Estimates for ideal, clean interfaces

Formula & Theory & Remark & Work of separation [J/m²] \\
\hline
cubic mercuric fluoride (110) on cubic beryllium telluride (110) & surrogate r²SCAN+rVV10 & - & 2.9 \\
cubic AuZn(110) on cubic rhodium(100) & surrogate r²SCAN+rVV10 & - & 4.3 \\
cubic Ti$_{3}$AlN(100) on orthorhombic aluminum tetraoxycarbide (010) & surrogate r²SCAN+rVV10 & this method failed a lab check: work of separation & 1.1 \\
cubic LaPt$_{2}$(111) on hexagonal NbAu$_{2}$(10$\bar{1}$0) & surrogate r²SCAN+rVV10 & - & 3.8 \\
P63/mmc AuSn(10-11) on Fm-3m SnF3(100) & surrogate r²SCAN+rVV10 & this method failed a lab check: work of separation & 0.3 \\
Fm-3m Al(111) on Pm-3m KMgH3(100) & surrogate r²SCAN+rVV10 & this method failed a lab check: work of separation & 0.4 \\
cubic platinum(100) on orthorhombic zinc monoantimonide (100) & surrogate r²SCAN+rVV10 & this method failed a lab check: work of separation & 3.3 \\
hexagonal nickel antimonide (10$\bar{1}$1) on cubic copper(111) & surrogate r²SCAN+rVV10 & - & 2.5 \\
tetragonal zirconium silicon sulfide (001) on cubic lanthanum dihydride (111) & surrogate r²SCAN+rVV10 & - & 1.4 \\
orthorhombic nickel monoboride (010) on tetragonal indium bismuthide (001) & surrogate r²SCAN+rVV10 & - & 1 \\
cubic lead(100) on cubic Sc$_{4}$C$_{3}$(110) & surrogate r²SCAN+rVV10 & this method failed a lab check: work of separation & 1.6 \\
cubic PaIr$_{3}$(111) on cubic Co$_{2}$MnGe(110) & surrogate r²SCAN+rVV10 & - & 4.2 \\
cubic vanadium(110) on orthorhombic Ti$_{6}$Ge$_{5}$(010) & surrogate r²SCAN+rVV10 & - & 4.3 \\
cubic iridium(111) on tetragonal calcium molybdate (101) & surrogate r²SCAN+rVV10 & this method failed a lab check: work of separation & 0.9 \\
R-3m CuGaO2(11-20) on I41/a CaWO4(112) & surrogate r²SCAN+rVV10 & - & 1 \\
hexagonal cadmium(10$\bar{1}$0) on tetragonal strontium disulfide (112) & surrogate r²SCAN+rVV10 & this method failed a lab check: work of separation & 0.8 \\
chromium(110) on a TiO2-terminated barium titanate (001) substrate & surrogate r²SCAN+rVV10 & this method failed a lab check: a work of adhesion's change between two substrates & 2.4 \\
cubic aluminum(100) on cubic Nb$_{3}$Pt(100) & surrogate r²SCAN+rVV10 & - & 4.1 \\
indium monoselenide (0001) [P6$_{3}$/mmc] on trigonal tin disulfide (0001) & surrogate r²SCAN+rVV10 & - & 0.2 \\
indium(101) on a palladium monosilicide (111) substrate & surrogate r²SCAN+rVV10 & this method has passed no lab check, and failed one on pairs that react & 1.7 \\
trigonal lithium hexafluorozirconate (20$\bar{2}$1) on cubic rubidium hexachlorostannate (110) & surrogate r²SCAN+rVV10 & - & 0.3 \\
Fddd TiSi2(111) on Fm-3m Ni(100) & surrogate r²SCAN+rVV10 & - & 4.5 \\
cubic V$_{3}$Sb(110) on silica(100) [P4$_{1}$2$_{1}$2] & surrogate r²SCAN+rVV10 & this method failed a lab check: work of separation & 3.6 \\
hexagonal cadmium(0001) on cubic YRh$_{2}$(111) & surrogate r²SCAN+rVV10 & - & 2.2 \\